Q: What does ML-r²SCAN+rVV10 give for the interface between Bi (0001) and ReO₃ (110) (remark: this method failed a lab check)?
A: The ideal work of separation is 0.44 J m⁻².

Task: estimate the ML-r²SCAN+rVV10 result for Mg(0001) on Si3N4(10−10) (β-silicon nitride structure) (remark: this method failed a lab check).
Answer: ideal work of separation 2.20 J m⁻²